Estimated by a model fitted to DFT

According to estimated r2SCAN+rVV10, Fm-3m DyH2(111) on Pnma PdGe(111) has a W_sep of 2.15 J m-2.